{"formula": "La2MoO6", "sg": "I41/acd", "case": "neutral O vacancy", "xc": "ML-r²SCAN+U", "change in net spin moment caused by a single vacancy [Bohr magnetons]": 0.111}
{"formula": "Ba2PdI2", "sg": "P-3m1", "case": "neutral I vacancy", "xc": "ML-r²SCAN+rVV10", "change in net spin moment caused by a single vacancy [Bohr magnetons]": 1.017}
{"formula": "Sc9S3N2", "sg": "P-3m1", "case": "neutral nitrogen vacancy", "xc": "ML-r2SCAN", "change in net spin moment caused by a single vacancy [Bohr magnetons]": 0.009}
{"formula": "Y2Pt2O7", "sg": "Fd-3m", "case": "neutral oxygen vacancy", "xc": "ML-r2SCAN", "change in net spin moment caused by a single vacancy [Bohr magnetons]": 0.001}
{"formula": "Ca3AlN3", "sg": "P4/mmm", "case": "neutral N vacancy", "xc": "ML-r2SCAN", "change in net spin moment caused by a single vacancy [Bohr magnetons]": 0.000}
{"formula": "Ti2Mo3Al5", "sg": "R-3m", "case": "neutral titanium vacancy", "xc": "ML-r2SCAN", "change in net spin moment caused by a single vacancy [Bohr magnetons]": 0.003}
{"formula": "Ca2WTeO8", "sg": "P2", "case": "neutral oxygen vacancy", "xc": "ML-r2SCAN", "change in net spin moment caused by a single vacancy [Bohr magnetons]": -0.001}
{"formula": "CaGa2O4 (calcium gallate)", "sg": "Pna21", "case": "neutral oxygen vacancy", "xc": "ML-r2SCAN", "change in net spin moment caused by a single vacancy [Bohr magnetons]": -0.001}
{"formula": "Li2TiN2", "sg": "I41/acd", "case": "neutral nitrogen vacancy", "xc": "ML-r2SCAN", "change in net spin moment caused by a single vacancy [Bohr magnetons]": 1.012}
{"formula": "CaU20Nb6N27", "sg": "Fm-3m", "case": "neutral N vacancy", "xc": "ML-r2SCAN", "change in net spin moment caused by a single vacancy [Bohr magnetons]": 0.318}
{"formula": "SnNb2O6 (tin niobate)", "sg": "Pmm2", "case": "neutral oxygen vacancy", "xc": "ML-r2SCAN", "change in net spin moment caused by a single vacancy [Bohr magnetons]": 0.005}
{"formula": "Mg2ZnRuO6", "sg": "R3", "case": "neutral magnesium vacancy", "xc": "ML-r2SCAN", "change in net spin moment caused by a single vacancy [Bohr magnetons]": -1.140}